Surrogate-model predictions

Calculations on the Beᵢ–In_Zn complex in B4 zinc oxide with surrogate hybrid DFT (HSE06) (remark: shallow levels aren't counted) yield a trap level Et − Ev (3+/1+) of 2.27 eV. With surrogate hybrid DFT (HSE06), we obtain for the Re_Mo–Nb_Mo complex in 2H-molybdenum disulphide (P6₃/mmc) a pairing energy (isolated defects minus complex) for EF = Ev + Eg/2 of 0.35 eV. With ML-hybrid DFT (HSE06), we obtain for the Nb_Al–La_Al complex in corundum (aluminum oxide) a pairing energy (isolated defects minus complex) for La_Al× + Nb_Al′′ -> (La_Al-Nb_Al)′′ of 0.73 eV. With surrogate hybrid DFT (HSE06), we obtain for the Ga_C–Cl_Si complex in 4H-silicon carbide (remark: shallow levels aren't counted) a trap level Et − Ev (1−/2−) of 3.02 eV. Calculations on the N_Si–As_Ge complex in zinc-blende Si₀.₅Ge₀.₅ (an ordered alloy) with surrogate hybrid DFT (HSE06) yield a pairing energy (isolated defects minus complex) for p-type limit, EF = Ev of 0 eV. Calculations on Br diffusing interstitially in α-quartz silica (P3₂21) (1- charge state) with surrogate DFT (r2SCAN) yield a migration barrier of 0.22 eV. With estimated hybrid DFT (HSE06), we obtain for the W_Hf–Cd_Hf complex in monoclinic hafnia a pairing energy (isolated defects minus complex) for Cd_Hf′′ + W_Hf•• -> (Cd_Hf-W_Hf)× of 1.21 eV. Calculations on Hf diffusing interstitially in zinc-blende gallium arsenide (F4̄3m) (neutral charge state) with surrogate hybrid DFT (HSE06) yield a migration barrier of 1.69 eV. Calculations on the Ti_Hf–Fe_Zr complex in ordered Hf₀.₅Zr₀.₅O₂ (Pc) (an ordered alloy) with surrogate hybrid DFT (HSE06) yield a pairing energy (isolated defects minus complex) for neutral defects of 0.18 eV. Calculations on the Sb_Al–Ag_Al complex in w-aluminum nitride with ML-estimated hybrid DFT (HSE06) yield a pairing energy (isolated defects minus complex) for Ag_Al× + Sb_Al•• -> (Ag_Al-Sb_Al)•• of 0.29 eV. Calculations on the W_B–Al_B complex in h-boron nitride with surrogate hybrid DFT (HSE06) (remark: shallow levels aren't counted) yield a trap level Et − Ev (1+/0) of 3.57 eV. With estimated hybrid DFT (HSE06), we obtain for the Oᵢ–Zn_Ge complex in diamond-cubic germanium (Fd3̄m) a pairing energy (isolated defects minus complex) for Zn_Ge′′ + Oᵢ× + 2 h⁺ -> (Zn_Ge-Oᵢ)× of 0.21 eV. With surrogate DFT (r2SCAN), we obtain for Na diffusing interstitially in bixbyite yttria (Ia3̄) (1+ charge state) a migration barrier of 1.27 eV. With ML-hybrid DFT (HSE06), we obtain for C on Te's site next to interstitial H in ZnTe (F-43m) a pairing energy (isolated defects minus complex) for neutral defects of 3.65 eV. With estimated DFT (r2SCAN), we obtain for S diffusing interstitially in bixbyite scandia (Ia3̄) (neutral charge state) a migration barrier of 1.46 eV. Calculations on As migration by the interstitial mechanism in SnO2 (P42/mnm) (rutile, charge +1) with ML-predicted hybrid DFT (HSE06) yield a migration barrier of 0.75 eV. With ML-predicted hybrid DFT (HSE06), we obtain for the Crᵢ–Coᵢ complex in diamond cubic silicon (Fd3̄m) (remark: shallow levels aren't counted) a trap level Et − Ev (2+/1+) of 0.43 eV. With ML-hybrid DFT (HSE06), we obtain for C on Sr's site next to W on Sr's site in tetragonal SrTiO3 (I4/mcm) a pairing energy (isolated defects minus complex) for C_Sr•• + W_Sr••• -> (C_Sr-W_Sr)••••• of 0.53 eV. With surrogate hybrid DFT (HSE06), we obtain for the Nᵢ–Y_Zr complex in m-zirconium dioxide a pairing energy (isolated defects minus complex) for neutral defects of 2.53 eV. With surrogate hybrid DFT (HSE06), we obtain for diffusion of the Br_O-V_O complex in hexagonal lanthana (P3̄m1) (1+ charge state) a migration barrier of 2.82 eV. Calculations on the Mnᵢ–P_O complex in monoclinic gallium(III) oxide with ML-estimated hybrid DFT (HSE06) (remark: shallow levels aren't counted) yield a trap level Et − Ev (3+/2+) of 1.55 eV. Calculations on the Sn_Zn–Si_O complex in IGZO (InGaZnO₄) (P2/m) (an ordered alloy) with surrogate hybrid DFT (HSE06) yield a pairing energy (isolated defects minus complex) for neutral defects of 3.21 eV. With ML-predicted hybrid DFT (HSE06), we obtain for the Zn_In–Ca_In complex in bixbyite indium(III) oxide a pairing energy (isolated defects minus complex) for n-type limit, EF = Ec of -0.33 eV.